Rough figures, taken from calculations and perturbed at random.

Within approximate r2SCAN with HSE06 band edges, the hole barrier for Si(111) contacted by Ir2Si (remark: this method failed its lab check) comes to -0.04 eV.
Note on a film of cubic AuZn(110) on cubic IrAs3(110) (remark: this method failed a lab check: a barrier's change between two metals on one substrate): hole barrier with approximate r2SCAN+rVV10 with HSE06 band edges is -0.04 eV.
Note on c-BN(001) contacted by ScNi (remark: this method failed its lab check): hole barrier with approximate r2SCAN with HSE06 band edges is 2.5 eV.
The approximate r2SCAN+rVV10 with HSE06 band edges value of the hole barrier for a film of cubic Fe(110) on orthorhombic Mg2PN3(100) (remark: this method failed a lab check: a barrier's change between two metals on one substrate) is 1.9 eV.
In the case of InP(100) contacted by NiSi2 (remark: this method failed a lab check: a barrier's change between two contacts on one III–V crystal; this method failed a lab check: a barrier's change between two nitrides or other such compounds on Si or Ge), the hole barrier from approximate r2SCAN with HSE06 band edges is about 1.8 eV.
With the approximate r2SCAN with HSE06 band edges functional, the hole barrier for c-BN(110) contacted by Rh2Si (remark: this method failed its lab check) works out to about 3.0 eV.
Next is a film of hexagonal Zr5Ge3(10-10) on cubic SrTiO3(110) (remark: this method failed a lab check: a barrier's change between two metals on one substrate), where approximate r2SCAN+rVV10 with HSE06 band edges puts the hole barrier at about 3.52 eV.
Within approximate r2SCAN with HSE06 band edges, the hole barrier for a-HfO2 with a Tl3In overlayer (remark: a learned potential made the glass; doubtful) comes to about 3.63 eV.
The hole barrier that approximate r2SCAN+rVV10 with HSE06 band edges assigns to a film of orthorhombic Cu3Ge(001) on rhombohedral KNdS2(0001) (remark: this method failed a lab check: a barrier's change between two metals on one substrate; 4f levels left out) is 0.5 eV.
Estimated hole barrier for AlGaN2(000-1) contacted by CoAl (remark: this method failed its lab check) (approximate r2SCAN with HSE06 band edges): 3.22 eV.
Note that the approximate r2SCAN+rVV10 with HSE06 band edges hole barrier for Pm-3m VRh3(100) on Pna21 MgGeN2(010) (remark: this method failed a lab check: a barrier's change between two metals on one substrate) is about 2.8 eV.
For Si(100) contacted by SrSi, with interfacial Li (remark: this method failed its lab check), the hole barrier at the approximate r2SCAN with HSE06 band edges level of theory is about 0.59 eV.
If approximate r2SCAN with HSE06 band edges is used for GaN(000-1) contacted by Ti2Ga (remark: this method failed its lab check), the resulting hole barrier is about 2.1 eV.
Note on a film of tetragonal FeNi(001) on hexagonal MoTe2(0001) (remark: this method failed a lab check: a barrier's change between two metals on one substrate): hole barrier with approximate r2SCAN+rVV10 with HSE06 band edges is 0.93 eV.
The approximate r2SCAN with HSE06 band edges number for the hole barrier of ZrOs2 on Si(110) (remark: this method failed its lab check) is 0.4 eV.
The approximate r2SCAN+rVV10 with HSE06 band edges functional places the hole barrier for a film of tetragonal Sn(100) on GaSe(0001) (P-6m2) (remark: this method failed a lab check: a barrier's change between two metals on one substrate) at about 1.2 eV.
System: a film of tetragonal YSi2(103) on monoclinic Y2SiO5(11-1) (remark: this method failed a lab check: a barrier's change between two metals on one substrate); functional: approximate r2SCAN+rVV10 with HSE06 band edges; hole barrier: 3.96 eV.
According to approximate r2SCAN+rVV10 with HSE06 band edges, the hole barrier for a film of hexagonal NdGa2(0001) on trigonal HfS2(0001) (remark: this method failed a lab check: a barrier's change between two metals on one substrate; 4f levels left out) equals 1.62 eV.
